Rough figures, taken from calculations and perturbed at random

{"formula": "4H-SiC", "case": "P-Cl pair (PC–ClC)", "xc": "approximate hybrid DFT (HSE06)", "remark": "at or just beyond a band edge in HSE06", "E(1−/2−) - E_VBM [eV]": 3.1}
{"formula": "hafnon (HfSiO4)", "case": "vacancy-F pair (VHf–FO)", "xc": "approximate hybrid DFT (HSE06)", "remark": "the host may rearrange around F_O–v_Hf(+1)", "E(1+/1−) - E_VBM [eV]": 1.19}
{"formula": "2H-MoS2", "case": "W-F pair (WMo–FS)", "xc": "approximate hybrid DFT (HSE06)", "E(1+/0) - E_VBM [eV]": 0.47}
{"formula": "HfZrO4", "sg": "Pc", "case": "N on O's site next to a vacancy of O, an ordered alloy", "xc": "approximate hybrid DFT (HSE06)", "remark": "the host may rearrange around N_O–v_O(+7); N_O–v_O(+7) may not be converged; N_O–v_O(+5) may not be converged; a level of N_O–v_O may be missing", "E(7+/5+) - E_VBM [eV]": 0.85}
{"formula": "Si", "case": "interstitial Si (Si_i)", "xc": "approximate hybrid DFT (HSE06)", "E(0/1−) - E_VBM [eV]": 0.96}
{"formula": "2H-WS2", "sg": "P63/mmc, hexagonal", "case": "H-vacancy pair (H_i–Va_S)", "xc": "approximate hybrid DFT (HSE06)", "E(1+/0) - E_VBM [eV]": 0.18}
{"formula": "β-Ga2O3", "case": "C-Be pair (CO–BeGa)", "xc": "approximate hybrid DFT (HSE06)", "remark": "Be_Ga–C_O(+5) has rearranged away from the named sites; Be_Ga–C_O(+5) may not be converged", "E(5+/3+) - E_VBM [eV]": 2.06}
{"formula": "monoclinic HfO2", "case": "N-S pair (N_i–S_O)", "xc": "approximate hybrid DFT (HSE06)", "remark": "S_O–N_i(+3) can rearrange into a lower defect; S_O–N_i(+1) can rearrange into a lower defect; S_O–N_i can rearrange into a lower defect; a level of S_O–N_i may be missing", "E(3+/1+) - E_VBM [eV]": 2.06}
{"formula": "zinc-blende GaP", "sg": "F-43m", "case": "N on P's site next to a vacancy of P", "xc": "approximate hybrid DFT (HSE06)", "remark": "N_P–v_P(-3) can rearrange into a lower defect; N_P–v_P can rearrange into a lower defect", "E(1−/3−) - E_VBM [eV]": 1.62}
{"formula": "rutile GeO2", "case": "vacancy-Sb pair (VGe–SbGe)", "xc": "approximate hybrid DFT (HSE06)", "remark": "the host may rearrange around Sb_Ge–v_Ge(+1); the host may rearrange around Sb_Ge–v_Ge(0)", "E(1+/0) - E_VBM [eV]": 1.13}
{"formula": "GaAs", "case": "O-Be pair (OAs–BeGa)", "xc": "approximate hybrid DFT (HSE06)", "remark": "the host may rearrange around Be_Ga–O_As(-2)", "E(0/2−) - E_VBM [eV]": 0.97}
{"formula": "diamond (C)", "case": "Sn-N pair (SnC–NC)", "xc": "approximate hybrid DFT (HSE06)", "E(1+/0) - E_VBM [eV]": 3.39}
{"formula": "ZnO", "case": "vacancy-Mg pair (VZn–MgZn)", "xc": "approximate hybrid DFT (HSE06)", "E(0/1−) - E_VBM [eV]": 0.74}
{"formula": "AlN", "case": "C-Be pair (CN–BeAl)", "xc": "approximate hybrid DFT (HSE06)", "E(0/1−) - E_VBM [eV]": 1.59}
{"formula": "GaN", "case": "Sc-C pair (ScGa–CGa)", "xc": "approximate hybrid DFT (HSE06)", "E(2+/1+) - E_VBM [eV]": 0.21}
{"formula": "hexagonal La2O3", "sg": "P-3m1, trigonal", "case": "Si-Ge pair (SiLa–GeLa)", "xc": "approximate hybrid DFT (HSE06)", "E(2+/0) - E_VBM [eV]": 2.91}
{"formula": "wurtzite BeO", "sg": "P63mc", "case": "B on Be's site next to a vacancy of Be", "xc": "approximate hybrid DFT (HSE06)", "E(0/1−) - E_VBM [eV]": 2.12}
{"formula": "monoclinic ZrO2", "sg": "P21/c", "case": "N on O's site next to Ti on Zr's site", "xc": "approximate hybrid DFT (HSE06)", "remark": "N_O–Ti_Zr(+7) may not be converged; N_O–Ti_Zr(+5) may not be converged", "E(7+/5+) - E_VBM [eV]": -0.17}
{"formula": "α-Al2O3", "sg": "R-3c, rhombohedral", "case": "vacancy-Ga pair (VAl–GaAl)", "xc": "approximate hybrid DFT (HSE06)", "remark": "Ga_Al–v_Al can rearrange into a lower defect", "E(2−/3−) - E_VBM [eV]": 2.15}
{"formula": "rhombohedral AlLaO3", "case": "H-F pair (H_i–F_O)", "xc": "approximate hybrid DFT (HSE06)", "E(2+/0) - E_VBM [eV]": 4.18}
{"formula": "cubic Y2O3", "sg": "Ia-3, cubic", "case": "Hf-Hf pair (HfY–HfY)", "xc": "approximate hybrid DFT (HSE06)", "remark": "at or just beyond a band edge in HSE06", "E(1−/2−) - E_VBM [eV]": 6.06}
{"formula": "bixbyite In2O3", "sg": "Ia-3, cubic", "case": "F-Zn pair (F_i–Zn_In)", "xc": "approximate hybrid DFT (HSE06)", "remark": "Zn_In–F_i(+1) can rearrange into a lower defect; Zn_In–F_i(0) can rearrange into a lower defect; the host may rearrange around Zn_In–F_i(0); Zn_In–F_i can rearrange into a lower defect", "E(1+/0) - E_VBM [eV]": 0.56}
{"formula": "ZnGaInO4", "sg": "P2/m, monoclinic", "case": "vacancy-W pair (VGa–WIn), alloy in an ordered configuration", "xc": "approximate hybrid DFT (HSE06)", "remark": "W_In–v_Ga can rearrange into a lower defect", "E(2+/1+) - E_VBM [eV]": 1.15}
{"formula": "β-Si3N4", "sg": "P63/m", "case": "Si on N's site next to Si on N's site", "xc": "approximate hybrid DFT (HSE06)", "remark": "Si_N–Si_N(-4) may not be converged; some electrons of Si_N–Si_N(-4) may be the host's own", "E(2−/4−) - E_VBM [eV]": 5.39}
{"formula": "MgO", "case": "vacant O site (VO)", "xc": "approximate hybrid DFT (HSE06)", "E(2+/1+) - E_VBM [eV]": 2.19}